ML-r2SCAN with HSE06 band edges predicts that a film of PdCu3 on Ge(100) (remark: this method failed a lab check) has an electron barrier height of 0.58 eV.
ML-r2SCAN gives a film of FeGe on CdS(0001) an interfacial energy of 1.23 J m-2.
ML-r2SCAN gives Cs3K3GdB5O12(111) surface (space group P-1, no. 2) a valence band maximum below the vacuum level of 3.59 eV.
ML-r2SCAN predicts that a pair of P_Pd and Pd_P antisite defects in PdPS (space group P2_13, no. 198) (charge: 0) has a formation energy of a close antisite pair of 2.54 eV.
ML-r2SCAN gives the (20-1) surface of Hf2AgGe2 (space group C2/m) a r2SCAN Ead(H2O) of -0.72 eV.
ML-HSE06 + spin-orbit coupling predicts that the InxGa1−xSb (x = 0.625)–InxAl1−xSb (x = 0.125) heterointerface grown on In0.25Al0.75Sb(001) (remark: this method failed a lab check) has a conduction band offset (In0.125Al0.875Sb relative to In0.625Ga0.375Sb) of 0.80 eV.
ML-r2SCAN+rVV10 predicts that amorphous Sn44Mo37Ge19 oxide (remark: a learned potential made the glass) has a material density of 5.40 g/cc.
ML-r2SCAN+rVV10 gives V3Te2 (space group I4/mmm, no. 139) an ωp of 2.82 eV.
ML-r2SCAN+rVV10 predicts that the point defect Va_Sc[0] in Sc3Te4 (space group I-43d, no. 220) (Sc-rich) has a formation energy of 0.47 eV.
ML-PBEsol gives NdSc3Nb4C8 (space group P6_3/mmc, no. 194) a K0 of 219 GPa.
ML-r2SCAN+rVV10 with HSE06 band edges gives P61 In2Se3(10-10) on Pnma SeSnO3(001) a valence band offset (In2Se3 relative to SeSnO3) of 0.62 eV.
ML-r2SCAN gives amorphous Sr13Se87 (remark: a learned potential made the glass) a static relative permittivity εr of 10.9.
ML-r2SCAN with HSE06 band edges gives Tb on Pb's site in Pb2Tb2O7 (space group Fd-3m) (in the growth that favours it most) (remark: further charges may be stable) a formation energy (EF = Eg/2) of 1.69 eV.
ML-r2SCAN gives Zr50Pt30W11Cu9 metallic glass (remark: a learned potential made the glass; the modulus is about 15% above a fully relaxed glass's) an elastic modulus of 98 GPa.
ML-DD-RSH-CAM predicts that the point defect Nb_W in W3Mo22S47 (space group P31m, no. 157) (remark: further charges may be stable) has a trap level Et − Ev (-/0) of 0.13 eV.
ML-r2SCAN+rVV10 gives BaSnSiS4(110) surface (space group P2_1/m, no. 11) (from the bulk band edges) a valence band maximum below the vacuum level of 5.61 eV.